Surrogate-model predictions

compound, system, functional, remark, E(-1/-2) − E_VBM [eV]
monoclinic ZrO2, interstitial Zr as a nearest neighbour of Ca on the Zr sublattice, ML-predicted HSE06, shallow levels aren't counted, 4.93